Rough figures, taken from calculations and perturbed at random.

The Eb (isolated defects minus complex) for neutral defects obtained with approximate DFT-HSE06 for the complex formed by indium on the gallium site and a gallium vacancy defect in ZB gallium monoarsenide (remark: In_Ga–v_Ga can rearrange into a lower defect; v_Ga can rearrange into a lower defect) is 0.18 eV.
This section concerns Ga on As's site next to Ga on As's site in zinc-blende GaAs (F-43m), whose Eb (isolated defects minus complex) for neutral defects in approximate DFT-HSE06 is about 1.06 eV.
Checked the approximate DFT-HSE06 Eb (isolated defects minus complex) for neutral defects for the complex formed by a substitutional indium dopant and copper in an interstitial position in diamond cubic elemental silicon and got about 1.70 eV.
Next is the complex formed by beryllium on the gallium site and a gallium vacancy defect in CuAu-type In0.5Ga0.5As (ordered alloy) (remark: Be_Ga–v_Ga(0) can rearrange into a lower defect; the host may rearrange around Be_Ga–v_Ga(0); Be_Ga–v_Ga can rearrange into a lower defect; v_Ga can rearrange into a lower defect), where approximate DFT-HSE06 puts the Eb (isolated defects minus complex) for neutral defects at 0.9 eV.
Note on the complex formed by fluorine on the oxygen site and nitrogen on the oxygen site in hexagonal lanthanum sesquioxide (No. 164) (remark: a level of F_O(0) may be missing): Eb (isolated defects minus complex) for neutral defects with approximate DFT-HSE06 is 3.29 eV.
The short answer is that the approximate DFT-HSE06 Eb (isolated defects minus complex) for neutral defects for the complex formed by fluorine on the carbon site and fluorine in an interstitial position in 4H-carborundum is about 5.02 eV.
In the approximate DFT-HSE06 description of C on O's site next to interstitial H in beta-Ga2O3 (C2/m), the Eb (isolated defects minus complex) for neutral defects is 1.52 eV.
For the complex formed by sulfur on the nitrogen site and sulfur on the nitrogen site in cubic BN (boron nitride) (No. 216), the Eb (isolated defects minus complex) for neutral defects expected from approximate DFT-HSE06 is 0.12 eV.
The approximate DFT-HSE06 Eb (isolated defects minus complex) for neutral defects for C on O's site next to interstitial K in α-quartz SiO2 (P3221) is about 3.9 eV.
Here the Eb (isolated defects minus complex) for neutral defects for F on O's site next to a vacancy of O in ZrSiO4 (I41/amd) is given by approximate DFT-HSE06 as 0.20 eV.
